cubic Zn$_4$NiO$_5$ in P-43m / ML-r2SCAN+rVV10 / bulk modulus 155 GPa
Fm-3m SrTe(100) on I41/amd HfSiO4(100), fit 3 / ML-r2SCAN+rVV10 with HSE06 band edges / valence offset (film less substrate) 4.08 eV
monoclinic GdBi$_4$O$_8$ in Cc / ML-r2SCAN / energy of formation -1.65 eV per atom
rhombohedral Li$_3$V$_5$O$_8$ in R-3m, neutral O monovacancy ($\mathrm{v_{O}}$), O-rich conditions / ML-PBEsol / defect formation energy 5.53 eV
NiZnAl2 in P42/mnm, (100) surface / ML-r2SCAN / work function 4.34 eV
a-Si–As–Te (9 at.% Si, 14 at.% As and 77 at.% Te) / ML-r2SCAN with HSE06's shift (remark: a learned potential made the glass; this method failed a lab check) / estimated Tauc gap 0.70 eV
monoclinic MnSc$_2$Se$_4$ in C2/m / ML-r2SCAN / mean electron mass 0.76 electron masses
orthorhombic Sr$_3$Ge$_4$Pd$_3$Pt in Imm2 / ML-r2SCAN / estimated band gap 0.00 eV
orthorhombic In$_3$AlF$_6$ in Fmmm, Mg-on-In substitution ($\mathrm{Mg_{In}}$) / ML-HSE06 (remark: further charges may be stable) / transition level above valence band (0/-1) 1.77 eV
monoclinic Ca$_8$RuPd$_2$ in C2/m / ML-r2SCAN / plasma frequency 2.41 eV
(01-18)-oriented rhombohedral Sc$_2$HfTaRu$_4$ surface in R-3m / ML-r2SCAN / surface energy 2.52 J/m²
YVO$_4$(100) (zircon structure)–CuZn(110) interface / ML-r2SCAN+rVV10 with HSE06 band edges / electron barrier 0.36 eV
fcc Al(110) on top of rhombohedral LaCuO$_2$(01-12) / ML-r2SCAN+rVV10 with HSE06 band edges (remark: this method failed a lab check) / electron barrier 1.01 eV
Ba2Zr3O8 in C2/m / ML-PBE0 / static permittivity 17.6
Na4Ac3NpTe6S2 in Cm, (001) surface / ML-RPBE / adsorption energy of O by RPBE 0.29 eV
hexagonal Ti$_9$Si$_4$Ge$_2$P$_3$Os$_9$ in P-62m / ML-r2SCAN / shear modulus 120 GPa
monoclinic V$_2$O$_3$(SeO$_4$)$_2$ in C2/c, F-on-O substitution ($\mathrm{F_{O}}$) / ML-HSE06 (remark: further charges may be stable) / transition level above valence band (+1/0) 2.02 eV
(10-1)-oriented monoclinic C$_{11}$H$_{15}$NO$_4$ surface in P2$_1$, from the bulk band edges / ML-r2SCAN+rVV10 / ionization potential 5.62 eV
rhombohedral SnMo$_4$O$_{11}$F$_6$ in R3m / ML-HSE06 / electronic permittivity 3.22
trigonal Cd$_3$Ni$_6$Sn$_2$Bi$_2$F$_{28}$ in P-31m / ML-r2SCAN / bulk modulus 86 GPa
orthorhombic As$_2$O$_5$(101)/trigonal Tm$_2$O$_2$S(0001) / ML-r2SCAN+rVV10 with HSE06 band edges (remark: 4f levels left out) / valence offset (film less substrate) -2.19 eV
a-Si–Sb–Te (14 at.% Si, 27 at.% Sb and 59 at.% Te) / ML-r2SCAN+D3 (remark: a learned potential made the glass) / estimated gap without tail states 1.15 eV
amorphous W58Ba42 oxide / ML-r2SCAN with HSE06's shift (remark: a learned potential made the glass; this method failed a lab check) / estimated Tauc gap 4.69 eV
rhombohedral LiTa$_6$Al$_6$Ni$_6$W in R-3m / ML-r2SCAN / bulk modulus 181 GPa